Machine-learning estimates, not calculations

{"formula": "bcc columbium", "sg": "#229", "case": "Nb-vacancy-assisted migration of Nb-site vanadium", "xc": "ML-r2SCAN meta-GGA", "migration barrier [eV]": 1.05}
{"formula": "LiTaO3", "sg": "R3c", "case": "Cd migration by the interstitial mechanism, rhombohedral, charge 0", "xc": "ML-estimated r2SCAN meta-GGA", "migration barrier [eV]": 0.81}
{"formula": "garnet Y₃Al₅O₁₂", "sg": "#230", "case": "O-vacancy-assisted migration of O-site Cl, q=+1", "xc": "ML-estimated HSE06 hybrid DFT", "migration barrier [eV]": 3.56}
{"formula": "4H-carborundum", "sg": "#186", "case": "Si-vacancy-assisted migration of Si-site As, q=+2", "xc": "surrogate r2SCAN meta-GGA", "migration barrier [eV]": 5.47}
{"formula": "monoclinic zirconium oxide", "sg": "#14", "case": "O-vacancy-assisted migration of O-site As, q=+1", "xc": "estimated r2SCAN meta-GGA", "migration barrier [eV]": 2.66}
{"formula": "zinc-blende indium monophosphide", "sg": "#216", "case": "Crᵢ migration, q=+3", "xc": "ML-r2SCAN meta-GGA", "migration barrier [eV]": 1.48}
{"formula": "Si", "sg": "Fd-3m", "case": "vanadium migration by the vacancy mechanism, diamond-cubic, on Si's site, paired with a vacancy of Si, charge +1", "xc": "surrogate r2SCAN meta-GGA", "migration barrier [eV]": 1.72}
{"formula": "Sc2O3", "sg": "Ia-3", "case": "Sr migration by the vacancy mechanism, bixbyite, on Sc's site, paired with a vacancy of Sc, charge -4", "xc": "surrogate r2SCAN meta-GGA", "migration barrier [eV]": 2.65}
{"formula": "zinc-blende aluminium arsenide", "sg": "#216", "case": "Zrᵢ migration, q=+4", "xc": "ML-r2SCAN meta-GGA", "migration barrier [eV]": 2.07}
{"formula": "zinc-blende ZnSe", "sg": "#216", "case": "Ptᵢ migration, q=+1", "xc": "estimated HSE06 hybrid DFT", "migration barrier [eV]": 0.4}
{"formula": "wurtzite zinc monoxide", "sg": "#186", "case": "Auᵢ migration, q=+3", "xc": "ML-r2SCAN meta-GGA", "migration barrier [eV]": 1.28}
{"formula": "wurtzite aluminium nitride", "sg": "#186", "case": "Arᵢ migration, q=0", "xc": "ML-estimated r2SCAN meta-GGA", "migration barrier [eV]": 0.98}